A fitted model's guesses for possibly hypothetical materials (not simulated directly):

Within ML-DFT-HSE06, amorphous silicon strontium magnesium yttrium oxynitride (Si₀.₄₈Sr₀.₂₁Mg₀.₂Y₀.₁₁O₁.₀₉₇N₀.₂₉₂) (remark: a learned potential made the glass) is found to have an estimated gap with tail states of 4.31 eV.
amorphous As89Mg11 oxide was studied in ML-DFT-r2SCAN (remark: a learned potential made the glass), where its estimated gap with tail states equals 3.16 eV.
Within ML-DFT-r2SCAN, amorphous Sb66Sc34 oxynitride with 20% N (remark: a learned potential made the glass) is found to have an estimated gap with tail states of 2.37 eV.
Within ML-r2SCAN+D3, a-Se₀.₄₃Sb₀.₂₆Ge₀.₂₁As₀.₁ (remark: a learned potential made the glass) is found to have an estimated gap without tail states of 1.27 eV.
amorphous Si14Ga5Te81 was studied in ML-DFT-HSE06 (remark: a learned potential made the glass), where its estimated gap without tail states equals 1.39 eV.
a-Te₀.₅₈Sb₀.₁₅Se₀.₁₄Si₀.₁₃ was studied in ML-r2SCAN+D3 (remark: a learned potential made the glass), where its estimated gap without tail states equals 1.17 eV.
Within ML-DFT-HSE06, a-Mg₀.₆₅La₀.₃₅O₁.₁₈ (remark: a learned potential made the glass) is found to have an estimated gap with tail states of 4.60 eV.
a-Se₀.₅₈Si₀.₂₃Te₀.₁₉ was studied in ML-r2SCAN+D3 (remark: a learned potential made the glass), where its estimated gap without tail states equals 1.68 eV.
a-Si₀.₈₅La₀.₁₅Ox was studied in ML-DFT-HSE06 (remark: a learned potential made the glass), where its estimated gap with tail states equals 5.90 eV.
Within ML-r2SCAN+D3, a-Ge₀.₃₆S₀.₃₁Se₀.₁₈Ga₀.₁As₀.₀₅ (remark: a learned potential made the glass) is found to have an estimated gap without tail states of 1.65 eV.
Within ML-DFT-HSE06, a-Si₀.₅₆Mg₀.₂₄Y₀.₂O₁.₆₆ (remark: a learned potential made the glass) is found to have an estimated gap with tail states of 5.66 eV.
amorphous Si74Sr16Y10 oxynitride with 5% N was studied in ML-DFT-HSE06 (remark: a learned potential made the glass), where its estimated gap with tail states equals 5.07 eV.
a-Te₀.₅₃Ge₀.₂₅S₀.₂₂ was studied in ML-r2SCAN+D3 (remark: a learned potential made the glass), where its estimated gap without tail states equals 1.14 eV.
Within ML-DFT-HSE06, a-Te₀.₄₉Si₀.₂₄Ga₀.₁₄Ge₀.₁₃ (remark: a learned potential made the glass) is found to have an estimated gap without tail states of 1.62 eV.
a-Te₀.₆₁Sb₀.₂₄Se₀.₁₅ was studied in ML-DFT-HSE06 (remark: a learned potential made the glass), where its estimated gap without tail states equals 1.17 eV.
a-S₀.₃₂Ge₀.₂₇Al₀.₂Te₀.₁₄Sb₀.₀₇ was studied in ML-DFT-HSE06 (remark: a learned potential made the glass), where its estimated gap without tail states equals 2.01 eV.
Within ML-DFT-HSE06, a-Se₀.₅₈Sb₀.₃Te₀.₀₇Ge₀.₀₅ (remark: a learned potential made the glass) is found to have an estimated gap without tail states of 1.74 eV.
Within ML-r2SCAN+D3, a-Te₀.₇₇Sb₀.₁₂Ga₀.₁₁ (remark: a learned potential made the glass) is found to have an estimated gap without tail states of 0.90 eV.
amorphous silicon yttrium oxynitride (Si₀.₉₁Y₀.₀₉O₁.₇₂₉N₀.₁₅) was studied in ML-DFT-HSE06 (remark: a learned potential made the glass), where its estimated gap with tail states equals 5.19 eV.
Within ML-DFT-HSE06, a-Te₀.₃₅Se₀.₃₅Si₀.₁₉As₀.₁₁ (remark: a learned potential made the glass) is found to have an estimated gap without tail states of 1.94 eV.
amorphous Al68Sc32 oxide was studied in ML-DFT-r2SCAN (remark: a learned potential made the glass), where its estimated gap with tail states equals 4.16 eV.
Within ML-DFT-HSE06, amorphous strontium silicon oxynitride (Sr₀.₅₈Si₀.₄₂O₀.₉₃N₀.₃₂₇) (remark: a learned potential made the glass) is found to have an estimated gap with tail states of 3.52 eV.
a-Te₀.₅₆Se₀.₂₇Ga₀.₁₁Sb₀.₀₆ was studied in ML-r2SCAN+D3 (remark: a learned potential made the glass), where its estimated gap without tail states equals 0.97 eV.
Within ML-DFT-HSE06, a-S₀.₄₆Ge₀.₄₂Te₀.₁₂ (remark: a learned potential made the glass) is found to have an estimated gap without tail states of 2.06 eV.
Within ML-DFT-HSE06, a-Si₀.₉₅Y₀.₀₅Ox (remark: a learned potential made the glass) is found to have an estimated gap with tail states of 6.26 eV.
Within ML-DFT-HSE06, a-S₀.₄₇As₀.₂Te₀.₁₇Si₀.₁Se₀.₀₆ (remark: a learned potential made the glass) is found to have an estimated gap without tail states of 2.21 eV.
Within ML-DFT-HSE06, amorphous As16Ge14Ga24S46 (remark: a learned potential made the glass) is found to have an estimated gap without tail states of 2.37 eV.
Within ML-DFT-r2SCAN, amorphous aluminum strontium oxynitride (Al₀.₆₈Sr₀.₃₂O₁.₁₆₇N₀.₁₁₅) (remark: a learned potential made the glass) is found to have an estimated gap with tail states of 3.19 eV.
Within ML-DFT-r2SCAN, amorphous Ge95Mg5 oxide (remark: a learned potential made the glass) is found to have an estimated gap with tail states of 3.63 eV.
a-Si₀.₆₄Al₀.₂₉Ta₀.₀₇O₁.₈₉ was studied in ML-DFT-HSE06 (remark: a learned potential made the glass), where its estimated gap with tail states equals 5.43 eV.
Within ML-DFT-HSE06, a-Sb₀.₄₂S₀.₃₈Si₀.₂ (remark: a learned potential made the glass) is found to have an estimated gap without tail states of 1.83 eV.
Within ML-DFT-HSE06, amorphous aluminum titanium oxynitride (Al₀.₉₄Ti₀.₀₆O₀.₈₄₆N₀.₄₅₆) (remark: a learned potential made the glass) is found to have an estimated gap with tail states of 3.44 eV.